Output of a DFT surrogate for known or invented materials:

formula & symmetry & functional & IR intensity of the most intense mode [km/mol] \\
\hline
Na$_{6}$Mo$_{6}$HCl$_{18}$ & #5 & ML-r2SCAN and HSE06 & 665 \\
CsBaPaO$_{4}$ & #107 & ML-DFT (r2SCAN) & 2563 \\
SrCdO2 & R-3m & ML-DFT (r2SCAN) & 1427 \\
LiSrNaF$_{6}$ & #15 & ML-r2SCAN+U and PBEsol+U & 432 \\
Ra$_{2}$YbBiO$_{6}$ & #47 & ML-DFT (r2SCAN) & 1471 \\
CaLaMnNbO6 & Pc & ML-r2SCAN+U and HSE06 & 1118 \\
holmium oxysulfate & #15 & ML-DFT (r2SCAN) & 1087 \\
Y$_{4}$Te$_{7}$ & #12 & ML-r2SCAN+rVV10 and r2SCAN & 731 \\
InRhO$_{3}$ perovskite & - & ML-DFT (r2SCAN) & 531 \\
CuRhP$_{2}$O$_{7}$ & #1 & ML-DFT (r2SCAN) & 1950 \\
AlBiSe$_{3}$ & #11 & ML-r2SCAN+rVV10 and r2SCAN & 528 \\
strontium dialuminate & #176 & ML-DFT (r2SCAN) & 1982 \\
K4UO2(AsO4)2 & P42/nmc & ML-DFT (r2SCAN) & 2464 \\
dysprosium oxide & #167 & ML-DFT (r2SCAN) & 2048 \\
Na$_{4}$P$_{2}$O$_{6}$ & #12 & ML-DFT (r2SCAN) & 855 \\
BaMgV2O7 & Pnma & ML-DFT (r2SCAN) & 1620 \\
CsBa$_{2}$PuO$_{6}$ & #14 & ML-r2SCAN+U and HSE06 & 1206 \\
Ba$_{2}$InAsO & #11 & ML-r2SCAN+rVV10 and r2SCAN & 657 \\
CoMg$_{3}$ON$_{2}$ & #155 & ML-r2SCAN and HSE06 & 1661 \\
Mg$_{2}$PoSe$_{2}$S & #9 & ML-r2SCAN+rVV10 and r2SCAN & 408 \\
apatite calcium fluoride phosphate & - & ML-DFT (r2SCAN) & 3764 \\
Sr$_{2}$PdMoO$_{6}$ & #225 & ML-DFT (r2SCAN) & 6170 \\
Mg2Ge2AsP3 & C2 & ML-r2SCAN+rVV10 and r2SCAN & 547 \\
Pb$_{3}$Mg$_{3}$(IrO$_{6}$)(PO$_{4}$)$_{2}$ & #150 & ML-DFT (r2SCAN) & 2810 \\
CsGeTe$_{2}$ & #14 & ML-r2SCAN+rVV10 and r2SCAN & 95 \\
C$_{8}$H$_{12}$ZnNa$_{2}$Si$_{12}$ & #148 & ML-r2SCAN+rVV10 and r2SCAN & 1838 \\
C4H6O7Sr & P21 & ML-r2SCAN+rVV10 and r2SCAN & 2593 \\
CoMg$_{2}$SeO$_{6}$ & #1 & ML-r2SCAN+U and HSE06 & 994 \\
FrCs2Ce3S6 & R3 & ML-r2SCAN+rVV10 and HSE06 & 1600 \\
Na$_{2}$Li$_{3}$InGaAgSe$_{6}$ & #1 & ML-r2SCAN+rVV10 and r2SCAN & 349 \\
Bi$_{2}$CuCoO$_{6}$ & #2 & ML-r2SCAN+U and HSE06 & 1154 \\
potassium dimolybdate & #15 & ML-DFT (r2SCAN) & 1600 \\